Estimated by a model fitted to DFT

At the estimated r2SCAN+rVV10 level, yttrium antimonide (100) (Fm-3m) with an YGe3 (010) (Cmcm) overlayer shows an interfacial work of separation of 1.4 J/m2. According to estimated r2SCAN+rVV10, V8N (110) (P42/mnm) with a TbMg (100) (Pm-3m) overlayer has an interfacial work of separation of 3.19 J/m2. At the estimated r2SCAN+rVV10 level, Pm-3m TmAu(111) on P63/mmc WSe2(0001) (remark: this method failed a lab check: work of separation) shows an interfacial work of separation of 1.1 J/m2. At the estimated r2SCAN+rVV10 level, rubidium hexachloroplatinate (111) (Fm-3m) with a rubidium telluride (111) (Fm-3m) overlayer shows an interfacial work of separation of 0.25 J/m2. At the estimated r2SCAN+rVV10 level, the magnesium (0001)/C54-structured titanium disilicide (001) interface (remark: this method has passed no lab check, and failed one on pairs that react) shows an interfacial work of separation of 1.69 J/m2. At the estimated r2SCAN+rVV10 level, Ge2ON2 (100) (Cmc21) with a silver (111) (Fm-3m) overlayer (remark: this method failed a lab check: work of separation) shows an interfacial work of separation of 2.1 J/m2. At the estimated r2SCAN+rVV10 level, V(110) on RuO2(101) (rutile structure) (remark: this method has passed no lab check, and failed one on pairs that react) shows an interfacial work of separation of 5.8 J/m2. At the estimated r2SCAN+rVV10 level, P63/mmc Hf(10-10) on R-3m RbDyS2(10-11) (remark: this method failed a lab check: work of separation) shows an interfacial work of separation of 1.7 J/m2. At the estimated r2SCAN+rVV10 level, PrCuS2 (001) (P21/c) with a tin disulfide (0001) (P-3m1) overlayer shows an interfacial work of separation of 0.32 J/m2. According to estimated r2SCAN+rVV10, Fm-3m Cu(100) on F-43m BeSe(111)A (remark: this method failed a lab check: work of separation) has an interfacial work of separation of 1.28 J/m2. According to estimated r2SCAN+rVV10, P21/c TaON(11-1) on I41/amd GdVO4(110) has an interfacial work of separation of 1.59 J/m2. At the estimated r2SCAN+rVV10 level, P-6m2 GaSe(0001) on P213 FeSi(100) shows an interfacial work of separation of 0.83 J/m2.